* tetragonal Al2CuAgS4 (space group I-42m, #121), interstitial H, in the growth that favours it most: ML-r2SCAN with HSE06 band edges (remark: further charges may be stable) ΔHf (EF = E_VBM + Eg/2) 1.85 eV
* orthorhombic Sn2Sr5As6 (space group Pbam, #55), interstitial Na: an ML model of the study of a defect (r2SCAN, against HSE06's band edges) (remark: further charges may be stable) mid-gap defect formation energy in the most favourable chemical-potential limit 0.85 eV
* cubic ordered In0.75Ga1.25O3 (space group Ia-3d, #230), N-on-O substitution, in the growth that favours it most: ML-r2SCAN with HSE06 band edges (remark: further charges may be stable) ΔHf (EF = E_VBM + Eg/2) 2.65 eV
* Hf3Sn2PtF18 (space group P312), interstitial F, in the growth that favours it most: ML-r2SCAN with HSE06 band edges (remark: further charges may be stable) ΔHf (EF = E_VBM + Eg/2) -0.06 eV
* MgB2C2 (space group Cmce), Al on Mg's site, in the growth that favours it most: ML-r2SCAN with HSE06 band edges (remark: further charges may be stable) ΔHf (EF = E_VBM + Eg/2) 0.40 eV
* trigonal ScAgSe2 (space group P-3m1, #164), Ni-on-Sc substitution, in the growth that favours it most: ML-r2SCAN with HSE06 band edges (remark: further charges may be stable) ΔHf (EF = E_VBM + Eg/2) 0.45 eV
* triclinic ReTe2 (space group P-1, #2), interstitial H: an ML model of the study of a defect (r2SCAN+rVV10, against HSE06's band edges) (remark: further charges may be stable) mid-gap defect formation energy in the most favourable chemical-potential limit 1.48 eV
* tetragonal CuCaSF (space group P4/nmm, #129), S-on-F antisite, in the growth that favours it most: ML-r2SCAN with HSE06 band edges (remark: further charges may be stable) ΔHf (EF = E_VBM + Eg/2) 2.48 eV